All values below are estimates from a machine-learned model of what the named method would give, not calculations or measurements. Some random noise has been added.

In the surrogate r2SCAN meta-GGA description of tungsten at an interstitial site at the interface of Si(111) with an overlayer of PtGe (remark: an idealized interface), the segregation energy per atom (most stable interface position minus a position inside the semiconductor) is about -2.2 eV.
With the surrogate r2SCAN meta-GGA functional, the interfacial dopant segregation energy for an interstitial platinum atom at the interface that Si(001) forms with amorphous ErLaO3 (remark: an idealized interface; a learned potential made the glass) works out to about -0.97 eV.
When the La/Ge(110) interface with a single zinc interstitial (remark: an idealized interface) is treated with surrogate r2SCAN meta-GGA, the segregation energy per dopant atom is about -2.94 eV.
What does surrogate r2SCAN meta-GGA give for the interfacial segregation energy (energy at the preferred interface site, taking the semiconductor interior as zero) of the antimony-on-Ge substitution located at the Ge(001)/Mg boundary (remark: an idealized interface)? about -1.6 eV.
Checked the surrogate r2SCAN meta-GGA interface segregation energy (referenced to the dopant inside the semiconductor, negative if the best interface site attracts it) for hafnium at an interstitial site where Nb3Ir meets Si(111) (remark: an idealized interface) and got -3.4 eV.
Surrogate r2SCAN meta-GGA predicts the best-site segregation energy for an extra zirconium atom between lattice sites at the interface of Si(001) with an overlayer of Ca5Ge3 (remark: an idealized interface) to be about -1.33 eV.
The surrogate r2SCAN meta-GGA dopant segregation energy (positive if the dopant prefers the semiconductor interior to every interface site) for the VSi2 (CrSi2 type)/SiGe(001) heterointerface hosting the sulfur-on-Si substitution (remark: an idealized interface) is about -2.8 eV.
The surrogate r2SCAN meta-GGA value of the segregation energy per atom (most stable interface position minus a position inside the semiconductor) for one niobium atom in an interstitial position at the buried interface of Sc3Si5-covered Si(001) (remark: an idealized interface) is -1.6 eV.
Going by surrogate r2SCAN meta-GGA, the segregation energy per atom (most stable interface position minus a position inside the semiconductor) for nitrogen occupying one Si site at the interface that SiGe(110) forms with NbSi2 (CrSi2 type) (remark: an idealized interface) should be -2.7 eV.
For gold at an interstitial site in the interfacial region of Ta (bcc)/Ge(111) (remark: an idealized interface), the surrogate r2SCAN meta-GGA segregation energy (final minus initial energy as the dopant leaves the semiconductor interior for the best interface site) is -1.7 eV.
At the surrogate r2SCAN meta-GGA level, the segregation energy (best interface site versus semiconductor bulk, negative values favour pile-up) for interstitial vanadium at the interface that SiGe(001) forms with Tm (remark: an idealized interface) is -1.9 eV.
Note that the surrogate r2SCAN meta-GGA interfacial dopant segregation energy for a single nitrogen atom replacing Si at the interface that Si(001) forms with ScRh3 (remark: an idealized interface) is about -2.2 eV.
The surrogate r2SCAN meta-GGA number for the bulk-to-interface transfer energy (dopant energy at the best interface site minus that in the semiconductor) of an interstitial hafnium atom at the interface between Pd and Si(110) (remark: an idealized interface) is about -2.74 eV.
For reference, the surrogate r2SCAN meta-GGA dopant segregation energy (positive if the dopant prefers the semiconductor interior to every interface site) for the S_i defect in the interfacial region of Y3Si5/SiGe(001) (remark: an idealized interface) is -3.2 eV.
Note on beryllium at a site normally held by Si in the interfacial region of HfGa3/Si(110) (remark: an idealized interface): best-site segregation energy with surrogate r2SCAN meta-GGA is -1.7 eV.
Using surrogate r2SCAN meta-GGA, we find that the segregation energy (negative when the best interface site is more stable than a site inside the semiconductor) for an interstitial oxygen atom located at the Si(001)/ScPd3 boundary (remark: an idealized interface) is about -0.8 eV.
For interstitial molybdenum at the junction of Y2In and SiGe(001) (remark: an idealized interface), the segregation energy per dopant atom at the surrogate r2SCAN meta-GGA level of theory is -2.61 eV.
